CuAg2In intermetallic in Fm-3m by ML-r2SCAN (remark: without LO-TO splitting) => highest zone-center phonon 161 cm⁻¹
Ca3S7 in C2/c by ML-r2SCAN+rVV10 (remark: without LO-TO splitting) => highest zone-center phonon 494 cm⁻¹
radium samarium platinum oxide RaSm2PtO5 in P4/mbm by ML-r2SCAN (remark: without LO-TO splitting) => highest zone-center phonon 724 cm⁻¹
GeB4O7 in P-1 by ML-r2SCAN (remark: without LO-TO splitting) => highest zone-center phonon 1527 cm⁻¹
MnKAs3S6 in P31c by ML-r2SCAN (remark: without LO-TO splitting) => highest zone-center phonon 396 cm⁻¹
lithium titanium manganese oxide Li7Ti5Mn6O22 in C2/m by ML-r2SCAN+U (remark: without LO-TO splitting) => highest zone-center phonon 742 cm⁻¹
HfSi7Sn8O32 in C2/c by ML-r2SCANh (remark: without LO-TO splitting) => highest zone-center phonon 1059 cm⁻¹
ZrMoO4 in P2/c by ML-r2SCAN (remark: without LO-TO splitting) => highest zone-center phonon 753 cm⁻¹